ML-r2SCAN+rVV10 gives SnCdPAs (I2<sub>1</sub>2<sub>1</sub>2<sub>1</sub>, no. 24) a zero-point vibrational energy (ZPVE) of 32 meV atom⁻¹. ML-r²SCAN gives Fe<sub>2</sub>Ca<sub>9</sub>As<sub>4</sub>O<sub>22</sub> (F-43m, no. 216) a zero-point vibrational energy (ZPVE) of 66 meV atom⁻¹. ML-r²SCAN predicts that CrZrGe (Pnma, no. 62) has a zero-point vibrational energy (ZPVE) of 34 meV atom⁻¹. ML-r²SCAN predicts that VMn<sub>2</sub>S<sub>4</sub> (P-1, no. 2) has a zero-point vibrational energy (ZPVE) of 41 meV atom⁻¹. ML-r2SCAN+rVV10 predicts that Pd2Se2S (Pmmn) has a zero-point vibrational energy (ZPVE) of 34 meV atom⁻¹. ML-r2SCAN+rVV10 predicts that InYSe<sub>3</sub> (Fmmm, no. 69) has a zero-point vibrational energy (ZPVE) of 24 meV atom⁻¹. ML-r2SCAN+rVV10 gives Y<sub>2</sub>SiGeAu<sub>4</sub>Se<sub>8</sub> (P1, no. 1) a zero-point vibrational energy (ZPVE) of 26 meV atom⁻¹. ML-r²SCAN gives Pd7RhSe8 (P-4) a zero-point vibrational energy (ZPVE) of 30 meV atom⁻¹. ML-r²SCAN predicts that Ni<sub>3</sub>Cr<sub>3</sub>C (Fd-3m, no. 227) has a zero-point vibrational energy (ZPVE) of 47 meV atom⁻¹. ML-r²SCAN predicts that PdBa<sub>6</sub>P (C2/m, no. 12) has a zero-point vibrational energy (ZPVE) of 15 meV atom⁻¹. ML-r2SCAN+rVV10 predicts that HgCu<sub>2</sub>GeTe<sub>4</sub> (Pmn2<sub>1</sub>, no. 31) has a zero-point vibrational energy (ZPVE) of 22 meV atom⁻¹. ML-r2SCAN+rVV10 gives CrSbS4 (C2/m) a zero-point vibrational energy (ZPVE) of 44 meV atom⁻¹. ML-r²SCAN predicts that Pd<sub>42</sub>Ir<sub>24</sub>Ga<sub>2</sub>Sr (P4/mmm, no. 123) has a zero-point vibrational energy (ZPVE) of 25 meV atom⁻¹. ML-r2SCAN+rVV10 predicts that Te<sub>4</sub>Os<sub>6</sub>Pd<sub>8</sub>Se<sub>17</sub> (P2/m, no. 10) has a zero-point vibrational energy (ZPVE) of 31 meV atom⁻¹. ML-r²SCAN gives RuSe<sub>2</sub> (ruthenium diselenide) (Pnnm, no. 58) a zero-point vibrational energy (ZPVE) of 38 meV atom⁻¹. ML-r²SCAN predicts that Sr10La3Sb3CO21 (I4/mmm) has a zero-point vibrational energy (ZPVE) of 54 meV atom⁻¹. ML-r2SCAN+rVV10 predicts that YSrBSe<sub>4</sub> (P2/m, no. 10) has a zero-point vibrational energy (ZPVE) of 36 meV atom⁻¹. ML-r2SCAN+rVV10 predicts that TcNbH<sub>4</sub>O<sub>4</sub> (P422, no. 89) has a zero-point vibrational energy (ZPVE) of 147 meV atom⁻¹. ML-r²SCAN gives Sc<sub>2</sub>Mg<sub>2</sub>CaN<sub>4</sub> (Cm, no. 8) a zero-point vibrational energy (ZPVE) of 68 meV atom⁻¹. ML-r²SCAN predicts that Ca<sub>2</sub>Ti<sub>2</sub>As<sub>9</sub>P<sub>3</sub>Pb<sub>6</sub>O<sub>48</sub> (C2/c, no. 15) has a zero-point vibrational energy (ZPVE) of 76 meV atom⁻¹. ML-r²SCAN gives SiMg<sub>2</sub>InSe<sub>6</sub> (R3, no. 146) a zero-point vibrational energy (ZPVE) of 30 meV atom⁻¹. ML-r²SCAN gives Ca(BF4)2 (I41/acd) a zero-point vibrational energy (ZPVE) of 82 meV atom⁻¹. ML-r2SCAN+U gives CuSnO<sub>3</sub> (copper metastannate) (R-3, no. 148) a zero-point vibrational energy (ZPVE) of 65 meV atom⁻¹. ML-r2SCAN+rVV10 gives ScYSrSe<sub>4</sub> (P-4m2, no. 115) a zero-point vibrational energy (ZPVE) of 26 meV atom⁻¹.